Machine-learning estimates, not calculations

Compound & Symmetry & System & Theory & Result \\
\hline
corundum (Al2O3) & - & Cd-on-Al substitution paired with Li on the Al sublattice at nearest-neighbour distance & ML-estimated HSE06 & binding energy evaluated at the conduction band's bottom -0.87 eV \\
hexagonal La2O3 & - & C_O substitutional defect as a nearest neighbour of one C atom in place of a host O atom & ML-HSE06 & energy lowering upon pairing, C_O(0) + C_O(0) → C_O–C_O(0) 3.75 eV \\
2H-MoS2 & P63/mmc & Y occupying one Mo site in the first coordination shell of one Sc atom in place of a host Mo atom & ML-HSE06 & binding energy, neutral complex from neutral partners 0.23 eV \\
α-quartz SiO2 & P3221 & substitutional Ca on the Si site adjacent to the C_O substitutional defect & ML-HSE06 & binding energy, neutral complex from neutral partners 4.95 eV \\
4H-SiC & P63mc & interstitial C next to interstitial Cu & ML-estimated HSE06 & stabilization energy of the pair in C_i(0) + Cu_i(+1) → C_i–Cu_i(+1) 1.04 eV \\
β-Si3N4 & P63/m & nearest-neighbor pair of substitutional Sn on the Si sublattice and P in place of one Si atom & ML-HSE06 & binding energy, neutral complex from neutral partners 0.45 eV \\
hexagonal GaN & - & Sc on the Ga sublattice directly beside one O atom in an interstitial position & ML-estimated HSE06 & binding energy for Sc_Ga(0) + O_i(+1) → Sc_Ga–O_i(+1) 0.5 eV \\
tetragonal rutile SnO2 & - & vacancy on the Sn site beside a C atom occupying an O site & ML-HSE06 & reaction energy gain for C_O(+2) + v_Sn(-3) → C_O–v_Sn(-1) 5.92 eV \\
silicon & - & In_Si-N_i complex & surrogate HSE06 & association energy for In_Si(-1) + N_i(0) → In_Si–N_i(-1) 0.47 eV \\
fluorite CaF2 & - & Zn at a Ca site beside S at a F site & estimated HSE06 & defect-pair binding energy for S_F(+3) + Zn_Ca(+1) → S_F–Zn_Ca(+4) 1.25 eV \\
SiGe, ordered as zinc blende (the real alloy is random) & - & H atom at an interstitial site beside an Au_Ge substitution & ML-estimated HSE06 & binding energy associated with Au_Ge(0) + H_i(-1) → Au_Ge–H_i(-1) 1.07 eV \\
zinc-blende GaP & - & Zn substituting for Ga paired with interstitial Mn & surrogate HSE06 & charge-neutral pair binding energy 1.95 eV \\
cubic Y2O3 & Ia-3 & F_O-Mn_Y pair & surrogate HSE06 & binding energy associated with F_O(+1) + Mn_Y(+1) → F_O–Mn_Y(+2) 0 eV \\
monoclinic HfO2 & - & indium in place of one hafnium atom beside carbon substituting for hafnium & estimated HSE06 & pair binding energy at total charge +1 0.96 eV \\
wurtzite AlN & P63mc & substitutional S on the N site paired with the Mn_Al substitutional defect at nearest-neighbour distance & surrogate HSE06 & pair binding energy (Mn_Al(-1) + S_N(+1) → Mn_Al–S_N(0)) 1.03 eV \\
InGaZnO4 & P2/m & Sc_Zn substitution next to the Zn vacancy, an ordered alloy & surrogate HSE06 & complex binding energy for total charge +2 -0.18 eV \\
rutile GeO2 & P42/mnm & Sn on Ge's site next to interstitial Cr & ML-HSE06 & energy lowering upon pairing, Sn_Ge(0) + Cr_i(+3) → Sn_Ge–Cr_i(+3) -0.02 eV \\
C & Fd-3m & nearest-neighbor pair of a N atom at an interstitial site and Al substituting for C & ML-estimated HSE06 & pair binding energy at total charge 0 2.55 eV \\
zinc-blende GaAs & - & nearest-neighbor pair of a hafnium atom occupying a gallium site and a Hf_Ga substitution & ML-predicted HSE06 & reaction energy gain for Hf_Ga(+1) + Hf_Ga(+1) + 2 e⁻ → Hf_Ga–Hf_Ga(0) -0.12 eV \\
monoclinic Ga2O3 & - & Ca on the Ga sublattice paired with Na on the Ga sublattice at nearest-neighbour distance & ML-estimated HSE06 & association energy for Ca_Ga(-1) + Na_Ga(-2) → Ca_Ga–Na_Ga(-3) -0.78 eV \\
wurtzite ZnO & P63mc & Fe on the Zn site next to a Na interstitial & ML-predicted HSE06 & binding energy (positive if they attract) (Fe_Zn(0) + Na_i(+1) → Fe_Zn–Na_i(+1)) 0.11 eV \\
tetragonal SrTiO3 & - & Mg_Ti-Sb_Ti complex & ML-estimated HSE06 & E_B (neutral) 2.35 eV \\
zinc-blende AlAs & F-43m & Ge_Al-V_Al pair & ML-HSE06 & binding energy (Fermi level at the conduction band's bottom) 1.12 eV \\
wurtzite BeO & P63mc & Li at an interstitial site in the first coordination shell of the Br_O substitutional defect & ML-predicted HSE06 & neutral binding energy 3 eV \\
HfZrO4 & Pc & zinc replacing a zirconium atom beside yttrium on the hafnium site, an ordered alloy & ML-HSE06 & pair binding energy at total charge -3 -0.17 eV \\
rutile TiO2 & - & Fe-on-Ti substitution paired with a single Li atom replacing Ti at nearest-neighbour distance & surrogate HSE06 & binding energy for Fe_Ti(-1) + Li_Ti(-1) → Fe_Ti–Li_Ti(-2) 0.37 eV \\
zinc-blende InP & - & nearest-neighbour configuration of the Zr_In substitutional defect and F substituting for P & ML-predicted HSE06 & pair binding energy at total charge +3 -0.43 eV \\
monoclinic ZrO2 & - & B_Zr-F_i complex & surrogate HSE06 & binding energy (positive if they attract) (B_Zr(-1) + F_i(-1) → B_Zr–F_i(-2)) 0.42 eV \\
tungstenite (tungsten disulfide) & P6$_{3}$/mmc & interstitial H atom adjacent to an interstitial vanadium atom & ML-estimated DFT-HSE06 & association energy for neutral pair from neutral constituents (energy cost of separating the pair) 1.83 eV \\
cubic Sc2O3 & Ia-3 & Al_Sc-Ti_Sc complex & estimated HSE06 & pair binding energy at total charge +1 0.14 eV \\
2H-WSe2 & P63/mmc & Zn at a site normally held by W adjacent to the W monovacancy & surrogate HSE06 & binding energy at E_F = the conduction band's bottom -0.4 eV \\
CuAu-I ordered InGaAs2 & P-4m2 & 1NN complex of substitutional Li on the In site with one Si atom in place of a host In atom, an ordered alloy & ML-HSE06 & binding energy (positive if they attract) (Fermi level at the valence band's top) 0.36 eV \\